Estimates for ideal, clean interfaces

[ML-predicted r²SCAN+rVV10] B₂₇-TiB (101)/orthorhombic RuGa₂ (111) (remark: this method failed a lab check: work of separation): work per unit area to separate the interface into two free surfaces = 3.9 J/m^2
[ML-predicted r²SCAN+rVV10] hexagonal tantalum diboride (101̄1)/rutile ruthenium dioxide (110): work per unit area to separate the interface into two free surfaces = 2.51 J/m^2
[ML-predicted r²SCAN+rVV10] tetragonal iron palladium (001)/C15 YRh₂ (100): work per unit area to separate the interface into two free surfaces = 4.21 J/m^2
[ML-predicted r²SCAN+rVV10] zirconium (0001) on scandium diboride (101̄1) (remark: this method has passed no lab check, and failed one on pairs that react): reversible work per unit area to separate the interface into two free surfaces = 3.6 J/m^2
[ML-predicted r²SCAN+rVV10] Im-3m W(100) on P63/mmc Ti3Al(0001): work per unit area to separate the interface into two free surfaces = 5.13 J/m^2
[ML-predicted r²SCAN+rVV10] tetragonal AgLaOS (001)/cubic zinc diselenide (100): work per unit area to separate the interface into two free surfaces = 0.85 J/m^2
[ML-predicted r²SCAN+rVV10] Pm-3m Ca3BiN(110) on P42/mnm SnO2(110): work per unit area to separate the interface into two free surfaces = 1.79 J/m^2
[ML-predicted r²SCAN+rVV10] orthorhombic barium chloride (001)/c-BN (110): work per unit area to separate the interface into two free surfaces = 0.33 J/m^2
[ML-predicted r²SCAN+rVV10] fcc palladium (110)/hexagonal Nb₃Se₄ (112̄0): work per unit area to separate the interface into two free surfaces = 1.83 J/m^2
[ML-predicted r²SCAN+rVV10] bcc chromium (111)/cubic LaRu₂ (111): work per unit area to separate the interface into two free surfaces = 3.47 J/m^2
[ML-predicted r²SCAN+rVV10] hexagonal thulium (101̄1)/orthorhombic copper germanide (001): work per unit area to separate the interface into two free surfaces = 3.06 J/m^2
[ML-predicted r²SCAN+rVV10] I4/mmm TiAl3(001) on P63/mmc Tm(10-10): work per unit area to separate the interface into two free surfaces = 2.86 J/m^2